Task: estimate the ML-r²SCAN result for the (010) surface plane of monoclinic WMoO6 (No. 7).
Answer: ionization energy 8.32 eV

Q: What does ML-r2SCAN+rVV10 give for the (010) surface plane of kurnakovite (MgB3O3(OH)5·5H2O)?
A: The ionization energy is 6.36 eV.